These calculated values have been blurred a little, so none is exact

polar orthorhombic HfO2, Ag_{i} diffusion, q = +1
functional: approximate r2SCAN meta-GGA
migration barrier (along [0 0 1]): 1.32 eV

diamond cubic Si in Fd-3m, B on Si's site next to In on Si's site
functional: approximate HSE06 hybrid DFT
transition level above valence band (-1/-2): 0.84 eV

wurtzite GaN in P6_3mc, defect pair of a Ca-on-Ga substitution and a C-on-N substitution
functional: approximate HSE06 hybrid DFT
remark: C_N–Ca_Ga(+4) may not be converged; the host may rearrange around C_N(+3)
binding energy (positive if they attract) (C_N(+3) + Ca_Ga(+1) → C_N–Ca_Ga(+4)): 3.43 eV

zincite (ZnO), defect pair of a Sn-on-Zn substitution and a Sn-on-Zn substitution
functional: approximate HSE06 hybrid DFT
remark: Sn_Zn–Sn_Zn(+4) may not be converged
transition level above valence band (+4/+2): 1.48 eV